Crystal, Theory, Interfacial energy γ [J m-2]
Pd3Sn/GaP (100) interface, ML-r²SCAN, 0.69
MoP/InAlAs2 (001) interface, ML-r²SCAN, 1.36
RuO2/SiGe (110) interface, ML-r²SCAN, -4.53
TiSb/AlN (10-10) interface, ML-r²SCAN, 1.88
NiGa/GaSb (100) interface, ML-r²SCAN, 0.86
RhSn2/CdSe (10-10) interface, ML-r²SCAN, 0.74
Mo/4H-SiC (000-1) interface, ML-r²SCAN, 1.85
ReO3 on Ga2AsSb(001), ML-r²SCAN, -0.95